compound	theory	remark	mean number of nearest neighbours
a-HfTaPd (atomic ratio Hf:Ta:Pd = 74:13:13)	ML-DFT-r2SCAN	a learned potential made the glass	12.4
glassy GaGeTeS (atomic ratio Ga:Ge:Te:S = 15:30:44:11)	ML-r²SCAN+rVV10	a learned potential made the glass	3.0